# Surrogate-model predictions for possibly hypothetical materials

Q: What does ML-HSE06 give for KCuCl3 (Pbcn)?
A: The predicted band gap is 2.9 eV.

Task: estimate the ML-HSE06 result for KPrCdS3 (R3m) (remark: 4f levels left out).
Answer: predicted band gap 3.2 eV

Task: estimate the ML-HSE06 result for SrHfSi2O7 (C2).
Answer: predicted band gap 6.8 eV

Q: What does ML-HSE06 give for PbCo6F14 (R-3)?
A: The predicted band gap is 4.5 eV.